Estimates for ideal, clean interfaces

cubic ScPt3(100)/orthorhombic PtF4(010) interface by ML-predicted r2SCAN+rVV10 (remark: this method failed a lab check: work of separation) => work of separation per unit area 4.3 J/m2